A fitted model's guesses for real and hypothetical materials:

Formula, Symmetry, Method, Direct-transition absorption onset at α = 1 × 10⁴ cm⁻¹ [eV]
Sn12H8N2O7S, "Cc, monoclinic", ML-r2SCAN+rVV10 shifted to the HSE06 gap, 2.56
Li2HfPaBr9, P1, ML-r2SCAN+rVV10 shifted to the HSE06 gap, 1.63